Estimates, from a fitted model

Columns: ML-estimated electron affinity [eV]; ML-estimated bulk modulus [GPa]
Zn0.57Au1.43N2: 4.82 89
SnH5CO3N2: 2.82 21.0
Tb3CsO5: 0.59 100
Al3KH10: 1.85 27.1
GeH5CBr3N2: 3.46 10.6
CsAg: 1.68 8.7
Se0.9In0.1: 4.44 18.7
AgH7.52Li0.48C3O3N5: 3.08 17.4
Ga3Ho2H15: 2.52 29.0
Zn1.64Sn0.36N2: 3.93 150
LiB3P2S10: 3.37 18.6
Ge0.24Sn0.76S: 3.78 36.1
Mn2MgCa3O8: 3.77 147
PH5CN2Cl3: 2.82 10.4
Sr3Al4Te6S3: 2.84 33.3
SnH5OBr3As2: 3.38 10.8